Learned estimates of DFT results for real and hypothetical materials

| compound | space group | system | method | remark | result |
|---|---|---|---|---|---|
| tetragonal AgIn5Se8 (001) with a tetragonal CuGaSe2 (101) overlayer | - | - | ML-r2SCAN+rVV10 with HSE06 band edges | - | valence offset (film less substrate) 0.47 eV |
| GeV2WO10 | Ibca, orthorhombic | - | ML-r2SCAN+U | - | predicted band gap 2.32 eV |
| InTi5 | Cmmm, orthorhombic | - | ML-r2SCAN | - | plasma frequency 1.92 eV |
| Cu2ZnGeSeS3 | Cm | Zn and Cu on each other's sites, charge: 0 | ML-r2SCAN | - | energy to exchange two nearby atoms 0.27 eV |
| interface of β-AlIn0.25Ga0.75O3 with β-Al1.5In0.25Ga0.25O3, coherently strained to (010)-oriented β-Al0.75Ga1.25O3 | - | - | an ML model of a dielectric-dependent hybrid + SOC | this method failed a lab check | hole barrier from the first layer into the second 0.13 eV |
| melt-quenched amorphous AlZrOx (Al:Zr = 65:35) | - | - | ML-r2SCAN+rVV10 | a learned potential made the glass | formation energy -3.39 eV/atom |
| Y3Si5 on GaSb(110) | - | - | ML-r2SCAN | - | interface energy 0.10 J/m² |
| NpP2ClO8 | C2/m | P and Np on each other's sites, charge: 0 | ML-r2SCAN | - | energy to exchange two nearby atoms 3.31 eV |
| MgNaI4 | I4/mcm, tetragonal | - | ML-r2SCAN | - | electron effective mass 1.37 m_e |
| BAlAs2 (100) surface | I-42d, tetragonal | from the bulk band edges | ML-HSE06 | - | ionization potential 5.40 eV |
| Bi2Sn3AgSr2N3 | Pmm2, orthorhombic | - | ML-r2SCAN+rVV10 | - | plasma frequency 3.70 eV |
| α-NaFeO2-type KBiS2 (10-14)/tetragonal CuInSe2 (110) | - | - | ML-r2SCAN+rVV10 | this method failed a lab check | work of separation 0.54 J/m² |
| melt-quenched amorphous Si-Y-Al-O-N (cation ratio Si:Y:Al = 90:6:4, N/(N+O) = 0.21) | - | - | ML-r2SCAN | a learned potential made the glass | static dielectric constant 5.53 |
| solid solution of boron in aluminum at a temperature of 700 K | - | - | ML-r2SCAN | - | free energy of segregation to grain boundaries -0.78 eV |
| MnUC2 | P4/nmm, tetragonal | - | ML-PBEsol | - | shear modulus 125 GPa |
| orthorhombic K2S3 (110) with a monoclinic HfZrO4 (001) [ferroelectric hafnia (100)] overlayer | - | - | ML-r2SCAN+rVV10 with HSE06 band edges | - | valence offset (film less substrate) -2.98 eV |